Predictions of a model fitted to DFT for materials that may not exist (not first-principles results)

Crystal  Space group  Theory  Remark  Maximum zone-center phonon frequency (no LO-TO splitting) [cm⁻¹]
Mn3V3In4AuSe14  I23  ML-r2SCAN+U  without LO-TO splitting  272
BeInAlTe4  P4/nbm  ML-r2SCAN+rVV10  without LO-TO splitting  458
RaCa2SbP  P4mm  ML-r2SCAN+rVV10  without LO-TO splitting  278
RhAuF6  P4_2/m  ML-r2SCAN+rVV10  without LO-TO splitting  601
AgGeSeO6  C2/c  ML-DFT-r2SCAN  without LO-TO splitting  720
C3H6BrLiN2  P21/c  ML-DFT-r2SCAN  without LO-TO splitting  3400
Li2ZnW2O8  P21  ML-DFT-r2SCAN  without LO-TO splitting  929
CrTiNbO6  P4_2nm  ML-r2SCAN+U  without LO-TO splitting  827
BeGeP2  P-4m2  ML-HSE06+D3  without LO-TO splitting  621
Chevrel phase HoMo6S8  -  ML-DFT-r2SCAN  without LO-TO splitting  437
Cd2Ga6S11  C2  ML-r2SCAN+rVV10  without LO-TO splitting  397
PdIn2SnO6  Cmcm  ML-r2SCAN+U  without LO-TO splitting  700
LiBeScWN4  Pc  ML-DFT-r2SCAN  without LO-TO splitting  915
SrMgNiB17N17  P4/nmm  ML-DFT-r2SCAN  without LO-TO splitting  1477
Ca4Y8PN3O24  P4_2/m  ML-DFT-r2SCAN  without LO-TO splitting  1195
Ca2OsH6  Fm-3m  ML-DFT-r2SCAN  without LO-TO splitting  1974
SmHoO3  Pmm2  ML-r2SCAN+rVV10  without LO-TO splitting  607
InB2P3  P6_3mc  ML-DFT-r2SCAN  without LO-TO splitting  757
Mg2O(ReO4)2  C2/m  ML-r2SCAN+U  without LO-TO splitting  1042
MgNiAs2O6  P1  ML-r2SCAN+U  without LO-TO splitting  819
antimony telluride (Sb2Te3)  P-3c1  ML-HSEsol  without LO-TO splitting  174
Ba2PdIrO6  C2/m  ML-DFT-r2SCAN  without LO-TO splitting  716
Cu2MnSiSb4  I-42d  ML-HSEsol  without LO-TO splitting  327
Na3Li3TlInN4  P-4m2  ML-DFT-r2SCAN  without LO-TO splitting  599